pekovite (SrSi₂B₂O₈) | ML-DFT (r2SCAN) | bulk modulus K: 101 GPa